Machine-learning estimates, not calculations

Q: What does estimated r²SCAN+rVV10 give for R-3m KSmS2(10-14) on Pm-3m PbTiO3(110)?
A: The work of separation is 0.9 J/m².

Task: estimate the estimated r²SCAN+rVV10 result for HfSi (210)/Nb₃Ge (100).
Answer: work of separation 3.9 J/m²

Task: estimate the estimated r²SCAN+rVV10 result for Im-3m Ir3Ge7(100) on I4/mmm NbPd3(001).
Answer: work of separation 3.5 J/m²

Q: What does estimated r²SCAN+rVV10 give for YbHg (111)/Ti₂AlC (0001)?
A: The work of separation is 2.8 J/m².

Q: What does estimated r²SCAN+rVV10 give for R-3m RbDyO2(0001) on Fm-3m Li2Te(111)?
A: The work of separation is 0.3 J/m².

Q: What does estimated r²SCAN+rVV10 give for KCl (100)/SiS₂ (010)?
A: The work of separation is 0.2 J/m².

Q: What does estimated r²SCAN+rVV10 give for P4/mmm CoPt(100) on Pnma Cr3C2(001)?
A: The work of separation is 5 J/m².

Task: estimate the estimated r²SCAN+rVV10 result for YAlO₃ (001)/Ba₃SiO₅ (112).
Answer: work of separation 0.8 J/m²

Task: estimate the estimated r²SCAN+rVV10 result for LaMg₃ (100)/Co₂Si (001).
Answer: work of separation 3.1 J/m²

Task: estimate the estimated r²SCAN+rVV10 result for the NiAl (110)–LiCl (001) (rock salt structure) interface (remark: this method failed a lab check: a work of adhesion's change between two substrates).
Answer: work of separation 0.3 J/m²

Task: estimate the estimated r²SCAN+rVV10 result for NbAs (101)/Ti₃AlC₂ (0001).
Answer: work of separation 3.7 J/m²

Q: What does estimated r²SCAN+rVV10 give for LaZn₅ (112̄1)/ThIr₅ (112̄1)?
A: The work of separation is 4.2 J/m².